Neural-network predictions for materials that may not exist.

Formula	Functional	Remark	Work of adhesion (limited to the metal's work of cohesion) [J/m2]
Pb(001) on NaTaO3(010) (orthorhombic perovskite structure)	ML-r2SCAN+rVV10	this method failed a lab check	0.355
Ag(001)/CaWO4(001) (scheelite type)	ML-r2SCAN+rVV10	this method failed a lab check	0.483
Li(110)/ZnF2(100) (rutile type)	ML-r2SCAN+rVV10	this method failed a lab check	1.02
Hf(0001) on Ta-ended Ta2N(10−11) (ε-Fe2N structure)	ML-r2SCAN+rVV10	this method failed a lab check	4.28
Ru(0001)/KBr(001) (rock salt type)	ML-r2SCAN+rVV10	this method failed a lab check	0.51
Os(0001)/HfSiO4(101) (zircon type)	ML-r2SCAN+rVV10	this method failed a lab check	1.22
K(110)/YF3(010) (β-YF3 type)	ML-r2SCAN+rVV10	this method failed a lab check	0.201
Cu(111)/GaPO4(01−12) (berlinite type)	ML-r2SCAN+rVV10	this method failed a lab check	0.86
Rh(111)/Ti-terminated Ti2AlC(0001) (211 MAX type)	ML-r2SCAN+rVV10	this method failed a lab check	5.5
K(110)/WSi2(101) (molybdenum disilicide type)	ML-r2SCAN+rVV10	this method failed a lab check	0.261
Li(110)/MgWO4(010) (wolframite type)	ML-r2SCAN+rVV10	this method failed a lab check	0.89
Ag(111)/Ti-terminated CaTiO3(010) (orthorhombic perovskite type)	ML-r2SCAN+rVV10	this method failed a lab check	0.82
Na(110) on IrSi(010) (MnP structure)	ML-r2SCAN+rVV10	this method failed a lab check	0.54
Pt(111)/C(111) (diamond structure)	ML-r2SCAN+rVV10	this method failed a lab check	1.95
CuPd(110)/V-terminated VB2(0001) (aluminium diboride type)	ML-r2SCAN+rVV10	this method failed a lab check	3.87
Ru(0001)/LaInO3(010) (orthorhombic perovskite type)	ML-r2SCAN+rVV10	this method failed a lab check	2.43